Values estimated by a neural network for real and hypothetical materials (not calculations)

crystal; symmetry; theory; result
Ni5RhPt4; P4/mmm; ML-DFT-r2SCAN; free-carrier plasma frequency 6.31 eV
KRb₄Fe₂AgF₁₂; P1̄; ML-DFT-HSE06; predicted Eg 3.55 eV